Estimated by a model fitted to DFT

## crystalline InGaZnO4, with Ga and Zn ordered in rows, Li_Zn-Fe_i pair
estimated HSE06 results
binding energy of the complex formed via Li_Zn(-1) + Fe_i(+1) → Li_Zn–Fe_i(0): 0.79 eV

## rutile TiO2, interstitial Cl next to interstitial Cr
ML-predicted HSE06 results
energy lowering upon pairing, Cl_i(+1) + Cr_i(+3) → Cl_i–Cr_i(+4): 0.13 eV

## CuAu-I ordered InGaAs2 (space group P-4m2), nearest-neighbor pair of Si substituting for As and Lu in place of one Ga atom, an ordered alloy
surrogate HSE06 results
fixed-charge binding energy (q = 0): 0.08 eV

## α-quartz GeO2 (space group P3121), nearest-neighbour configuration of a single Ta atom replacing Ge and a single Ni interstitial
ML-estimated HSE06 results
energy lowering upon pairing, Ta_Ge(+1) + Ni_i(+1) → Ta_Ge–Ni_i(+2): -0.71 eV

## silicon, complex of Li at an interstitial site and the C interstitial at nearest-neighbour separation
surrogate HSE06 results
binding energy (positive if they attract) (C_i(0) + Li_i(+1) → C_i–Li_i(+1)): 0.71 eV

## β-Si3N4, nearest-neighbor pair of P substituting for Si and As substituting for N
estimated HSE06 results
pair binding energy (As_N(+1) + P_Si(+1) → As_N–P_Si(+2)): -0.21 eV

## diamond-cubic Ge, single C interstitial paired with N occupying one Ge site at nearest-neighbour distance
ML-HSE06 results
binding energy when E_F lies at the valence band's top: 2.37 eV

## HfSiO4 (space group I41/amd), In-on-Hf substitution paired with Te on the O sublattice at nearest-neighbour distance
estimated HSE06 results
stabilization energy of the pair in In_Hf(-1) + Te_O(+4) → In_Hf–Te_O(+3): 2.23 eV

## cubic Y2O3, extra Mn atom between lattice sites next to a vacant Y site
ML-predicted HSE06 results
binding energy (positive if they attract) (v_Y(-3) + Mn_i(0) → v_Y–Mn_i(-3)): 0.94 eV

## wurtzite ZnO, N on O's site next to Ta on Zn's site
ML-predicted HSE06 results
binding energy (positive if they attract) (N_O(-1) + Ta_Zn(+3) → N_O–Ta_Zn(+2)): 2.22 eV

## alpha-SnO (space group P4/nmm), complex of carbon replacing a tin atom and an extra, interstitial fluorine atom
ML-predicted HSE06 results
association energy for C_Sn(+2) + F_i(-1) → C_Sn–F_i(+1): 1.24 eV

## monoclinic HfO2 (space group P21/c), Sr on Hf's site next to interstitial vanadium (V, which isn't a vacancy)
ML-estimated HSE06 hybrid DFT results
binding energy for Sr<sub>Hf</sub>[0] + vanadium<sub>i</sub>[3+] ⇌ (Sr<sub>Hf</sub>–vanadium<sub>i</sub>)[3+] (positive = bound): 0.41 eV

## 3C-SiC, single Zn atom replacing C paired with O substituting for Si at nearest-neighbour distance
surrogate HSE06 results
pair binding energy (O_Si(0) + Zn_C(-1) → O_Si–Zn_C(-1)): 3.39 eV

## bixbyite In2O3, Si on the O sublattice directly beside the Sn-on-In substitution
ML-predicted HSE06 results
binding energy (attraction positive) for Si_O(+2) + Sn_In(+1) → Si_O–Sn_In(+3): -0.31 eV

## wurtzite GaN, Cd on Ga's site next to P on Ga's site
estimated HSE06 results
binding energy for E_F pinned at the valence band's top: 0.7 eV

## c-BN, complex of O substituting for N and a Cl_i interstitial
ML-estimated HSE06 results
charge-neutral pair binding energy: 3.75 eV